CsK2Br3 (P-3m1) was studied in ML-r2SCAN+rVV10, where its predicted bandgap energy equals 4.9 eV.

Within ML-r2SCAN, largely disordered RuY on a HfO<sub>2</sub> substrate (remark: a learned potential made the glass; this method failed a lab check) is found to have a WF_eff of 3.5 eV.

Within ML-r2SCAN, the Ba<sub>3</sub>Ta<sub>14</sub>Cr<sub>2</sub>PbO<sub>41</sub> (10-12) surface (P-3m1) is found to have a surface formation energy of 1.0 J/m².

ScAgAu (Cmcm) was studied in ML-r2SCAN, where its electrical resistivity at 300 K equals 13 micro-ohm cm.

Within ML-r2SCAN with HSE06 band edges, a Tl/c-BN(001) Schottky contact (remark: this method failed a lab check) is found to have an n-type SBH of 3.0 eV.

Within ML-r2SCAN+rVV10, monoclinic Ta<sub>2</sub>Se<sub>3</sub>(10-1)/rhombohedral Bi(01-12) (remark: this method failed a lab check) is found to have an ideal work of separation of 0.4 J/m².

C<sub>16</sub>H<sub>15</sub>NO<sub>3</sub>S<sub>2</sub> (P-1) (T = 300 K) was studied in ML-r2SCAN, where its monoisotopic lattice thermal conductivity equals 1.4 W/m·K.

Within ML-r2SCAN, melt-quenched amorphous 41.9La<sub>2</sub>O<sub>3</sub>-42.6HfO<sub>2</sub>-5.1Lu<sub>2</sub>O<sub>3</sub>-10.3ZrO<sub>2</sub> (mol%) (remark: a learned potential made the glass) is found to have a static dielectric constant of 23.

the BaHfSe<sub>3</sub> (130) surface (Cmcm) was studied in an ML model of the study of adsorption in HSE06 (starting from r2SCAN+rVV10's structures), where its energy of adsorption of CO from the Heyd–Scuseria–Ernzerhof (HSE06) functional equals -0.6 eV.

Within ML-HSE06, PbSi3C4 (P-43m) is found to have a predicted bandgap energy of 2.0 eV.

the In<sub>x</sub>Ga<sub>1−x</sub>P (x = 0.5)–Al<sub>0.25</sub>Ga<sub>0.75</sub>As<sub>0.5</sub>Sb<sub>0.5</sub> heterointerface on GaAs(001) was studied in ML-HSE06+SOC (remark: this method failed a lab check), where its VBM of In<sub>0.5</sub>Ga<sub>0.5</sub>P relative to Al<sub>0.25</sub>Ga<sub>0.75</sub>As<sub>0.5</sub>Sb<sub>0.5</sub> equals -1.0 eV.

the Si<sub>0.3125</sub>Ge<sub>0.625</sub>Sn<sub>0.0625</sub>–Si<sub>1−x</sub>Ge<sub>x</sub> (x = 0.15625) heterointerface on Ge(110) was studied in ML-HSE06+SOC (remark: this method failed a lab check), where its CBM of Si<sub>0.84375</sub>Ge<sub>0.15625</sub> relative to Si<sub>0.3125</sub>Ge<sub>0.625</sub>Sn<sub>0.0625</sub> equals -0.3 eV.

Pd<sub>8</sub>Pt<sub>2</sub>In (C2/m) was studied in ML-r2SCAN, where its formation energy equals -0.2 eV/atom.

Within ML-r2SCAN+rVV10 with HSE06 band edges, the bcc Na(100)/chalcopyrite MgGeP<sub>2</sub>(001) interface, coincidence cell 3 (remark: this method failed a lab check) is found to have an n-type SBH of 0.8 eV.

Within ML-r2SCAN+U, the Ba<sub>3</sub>Ac<sub>2</sub>O<sub>6</sub> (101) surface (I4/mmm) (from the bulk band edges) is found to have an ionization potential (IP) of 3.6 eV.

CaTh2CuAs3Te (C2) was studied in ML-HSE06, where its optical permittivity ε<sub>opt</sub> equals 13.

Within ML-PBE0, Na<sub>2</sub>TiNbSi<sub>2</sub>O<sub>8</sub>(VO<sub>4</sub>) (Cc) is found to have an optical permittivity ε<sub>opt</sub> of 3.5.

Within ML-HSE06, Rb<sub>2</sub>K<sub>2</sub>GeS<sub>4</sub> (C2/c) is found to have a predicted bandgap energy of 3.6 eV.

Within ML-r2SCAN+rVV10, Mo(110)/rhenium diboride-type ReB<sub>2</sub>(11−20) (remark: this method failed a lab check) is found to have an ideal work of separation of 5.7 J/m².

Rb2CoBr5 (Pmmm) was studied in ML-r2SCAN+rVV10, where its predicted bandgap energy equals 0.3 eV.

A dilute Ag impurity in bcc calcium metal was studied in ML-r2SCAN, where its heat of solution ΔH<sub>sol</sub> from the pure element equals 0.1 eV.

Within ML-r2SCAN+rVV10 with HSE06 band edges, monolayer ZrS3 on Pt(100) (remark: this method failed a lab check) is found to have an n-type SBH of 0.4 eV.

SrSeO4 (Pnma) was studied in ML-r2SCAN, where its hole effective mass equals 5 m_e.

Within ML-r2SCAN, Hf<sub>2</sub>Ni<sub>4</sub>GeSi (P-3m1) is found to have a G of 97 GPa.

the BePdBr6(100) surface (Ibam, orthorhombic) was studied in ML-r2SCAN, where its ionization potential (IP) equals 6.9 eV.

Be<sub>7</sub>GeN<sub>6</sub> (P-4m2) (temperature: 300) was studied in ML-r2SCAN, where its κ<sub>L</sub> (avg., isotopically pure, 300 K, r2SCAN-BTE) equals 27 W/m·K.

Ba<sub>3</sub>Bi<sub>2</sub>S<sub>7</sub> (C2/m) (temperature: 300) was studied in ML-r2SCAN+rVV10, where its κ<sub>L</sub> (avg., isotopically pure, 300 K, r2SCAN-BTE) equals 0.9 W/m·K.

bilayer Bi3Te4 was studied in ML-r2SCAN+rVV10 (remark: this method failed a lab check), where its W<sub>sep</sub> equals 0.33 J/m².

Within ML-r2SCAN+rVV10, cubic Sc<sub>3</sub>InN(110)/cubic AlP(110) (remark: this method failed a lab check) is found to have an ideal work of separation of 1.8 J/m².

Zn4MnSe4S (Imm2) was studied in ML-r2SCAN, where its hole effective mass equals 1.0 m_e.

Within ML-r2SCAN, the amorphous SiO<sub>2</sub>/HfO<sub>2</sub> interface modified by an oxide layer of 50 at.% Po and 50 at.% Y on a cation basis (remark: a learned potential made the glass; this method failed a lab check; the HfO2 is largely crystalline) is found to have a Vth change of -0.74 V.

Within ML-r2SCAN, Ba<sub>8</sub>Ag<sub>2</sub>Sn (P1) is found to have a formation energy of -0.2 eV/atom.